Surrogate-model predictions for real and hypothetical materials (not calculations).

Zr4ScN6 [No. 63]
functional: ML-r²SCAN
ε′(633 nm): 5

Cu2Ti4O [No. 227]
functional: ML-r²SCAN
ε′(633 nm): 4

Ga3ZnIr4La2 [No. 166]
functional: ML-r²SCAN
ε′(633 nm): 2

AuFe3 [No. 223]
functional: ML-r²SCAN
ε′(633 nm): -8